{"compound": "AgInSe₂(101) (I4̄2d) on top of K₂HgO₂(001) (I4/mmm)", "method": "ML-r²SCAN+rVV10", "remark": "this method failed a lab check", "work of separation (WoS) [J/m²]": 0.18}
{"compound": "AgSnO₅As", "space_group": "C2/c, monoclinic", "system": "strontium incorporated on the silver sublattice", "method": "ML-HSE", "remark": "further charges may be stable", "E(1+/0) - E_VBM [eV]": 2.31}
{"compound": "Bi", "space_group": "Fm3̄m, cubic", "system": "Pd at infinite dilution", "method": "ML-r²SCAN", "heat of solution ΔH_sol from the pure element [eV]": 0.06}
{"compound": "HgCuKI₃F₃", "space_group": "P312, trigonal", "method": "ML-r²SCAN", "average electron effective mass [m0]": 1.97}
{"compound": "Sc₇InZnMg₃Te₁₆", "space_group": "P4̄, tetragonal", "system": "(1 1 1) facet", "method": "ML-r²SCAN", "surface formation energy [J/m²]": 0.44}
{"compound": "BiRb₃O₃", "space_group": "C2/m, monoclinic", "method": "ML-r²SCAN", "average electron effective mass [m0]": 1.54}
{"compound": "Im-3m Fe(110) on Cmcm CsCuO(110)", "method": "ML-r²SCAN+rVV10", "remark": "this method failed a lab check", "work of separation (WoS) [J/m²]": 0.46}
{"compound": "ZnCs₂I₄", "space_group": "Pnma, orthorhombic", "system": "(2 0 1) facet, from the bulk band edges", "method": "ML-r²SCAN+rVV10", "ionisation energy [eV]": 5.93}
{"compound": "Al₂O₃-Sc₂O₃ glass (molar ratio 65:35)", "method": "ML-r²SCAN+rVV10", "remark": "a learned potential made the glass", "gravimetric density [g cm⁻³]": 3.38}
{"compound": "In₄Co₂O₉", "space_group": "P3̄, trigonal", "method": "ML-r²SCAN", "compression modulus [GPa]": 190}
{"compound": "ZnSb₂O₆", "space_group": "P4₂/mnm, tetragonal", "method": "ML-r²SCAN+U, with HSE06's ε∞", "static dielectric constant ε_0": 11.1}
{"compound": "Rh₆CoMg₅", "space_group": "P31m, trigonal", "method": "ML-r²SCAN", "bare plasma frequency ω_pl [eV]": 4.76}
{"compound": "Cr₃CoTe₆", "space_group": "P3̄1c, trigonal", "system": "(0001) facet", "method": "ML-r²SCAN+rVV10", "surface formation energy [J/m²]": 0.52}
{"compound": "LaCsGeS₄", "space_group": "P2₁/m, monoclinic", "method": "ML-HSE", "estimated band-gap energy [eV]": 3.36}
{"compound": "InAs/In₀.₁₈₇₅Al₀.₁₂₅Ga₀.₆₈₇₅Sb heterostructure (substrate: GaSb(110))", "method": "ML-HSE06+SOC", "remark": "this method failed a lab check", "CBO (second layer relative to the first layer) [eV]": 1.03}
{"compound": "Y3TiO6", "space_group": "R-3", "system": "neutral O vacancy, O-rich", "method": "ML-r²SCAN+U", "defect formation enthalpy ΔH_f [eV]": 6.85}